Estimated by a model fitted to DFT

P213 PtAl(110) on Pm-3m ScPd3(110) / ML-estimated r2SCAN+rVV10 / ideal work of separation: 3.67 J m⁻²
germanium nitride (10-10) grown on barium zirconate (110) / ML-estimated r2SCAN+rVV10 / ideal work of separation: 1.95 J m⁻²